# Machine-learning estimates for materials that may not exist (not first-principles results)

When Lu₂WO₆ (lutetium tungsten oxide) in #19 (temp. 300 K) is calculated with ML-r2SCAN meta-GGA, the lattice thermal conductivity is 3.8 W/m·K.

We ran ML-HSE06 hybrid DFT on Au₂InSiTeS₃ in #2 and found that its estimated direct gap Eg,dir with spin-orbit coupling included is 1.70 eV.

We ran ML-HSE06 hybrid DFT on Fᵢ in Na₃GaF₆ (sodium hexafluorogallate) in #14 (remark: further charges may be stable) and found that its charge-state transition level (0/1+) under the CBM is 7.61 eV.

When SnRb₆Ge₂Br₆Cl₁₂ in #6 is calculated with ML-r2SCAN meta-GGA, the F_vib including zero-point energy at 200 K is -12.8 meV atom⁻¹.